Neural-network predictions for real and hypothetical materials (not first-principles results)

[ML-HSE06 on a learned potential's paths] Sr2LaMn2Se2OF5 (space group P3), Sr migration by the vacancy mechanism, charge: 2, path: the easiest: diffusion energy barrier = 1.32 eV
[ML-r²SCAN+rVV10] (121)-oriented ordered InTe0.5S2.5 surface (space group P1): surface energy per unit area = 0.39 J/m2
[ML-r2SCAN meta-GGA] TiOs/Si(100): interface energy = 1.21 J/m2
[ML-r2SCAN meta-GGA] Ag3TaTe4 (space group P-43m), neutral vacant Te site, Te-rich chemical potentials: formation energy E_f = 2.74 eV
[ML-r²SCAN with HSE06 band edges] CuZn2InS4 (space group I-42m), vacant S site, under the most favorable growth conditions for the defect (remark: further charges may be stable): energy of defect formation with the Fermi level at the gap centre = 1.74 eV
[ML-r2SCAN meta-GGA] CaPd5In7 (space group Immm): ΔE_f = -0.56 eV/atom
[ML-r²SCAN+U] In2CuVO7 (space group P-1): ΔE_f = -1.75 eV/atom
[ML-r²SCAN+rVV10 with HSE06 band edges] Cu(001) on CaMoO4(001) (scheelite structure): Schottky barrier Φ_n = 0.53 eV
[ML-r²SCAN with HSE06's shift] amorphous Bi2O3-Al2O3-SiO2 (molar ratio 60.5:14.9:24.6) (remark: a learned potential made the glass; this method failed a lab check): estimated Tauc-plot optical bandgap = 3.46 eV
[ML-r2SCAN meta-GGA] Hf5Ga3/AlGaN2(0001): interface energy = 0.02 J/m2
[ML-HSE06 hybrid DFT] (100)-oriented KFeAs2O7 surface (space group C2), from the bulk band edges: IP = 8.92 eV
[ML-HSE06 hybrid DFT] amorphous Y44Sc38Sr18 oxynitride with 37% N (remark: a learned potential made the glass): estimated band gap E_g including band-tail states = 3.18 eV